- Pm-3m ScPt(110) on P21/c TaON(11-1): ML-r2SCAN+rVV10 minimum atom–atom distance between film and substrate 2.0 angstrom